Formula	Theory	Remark	Vth shift [V]
amorphous SiO2/HfO2 with a mixed-oxide dipole layer (50% Ge, 50% Tl)	ML-r2SCAN	a learned potential made the glass; this method failed a lab check; the HfO2 is largely crystalline	-0.807